Machine-learning estimates, not calculations

crystal & symmetry & system & theory & remark & (0/2-) thermodynamic transition level above the valence band edge [eV] \\
\hline
HfO$_2$ & Pca2$_1$ & K in an interstitial position adjacent to substitutional Ta on the Hf site (K$_{\mathrm{i}}$–Ta$_{\mathrm{Hf}}$) & surrogate hybrid DFT (HSE06) & shallow levels aren't counted & 5.01 \\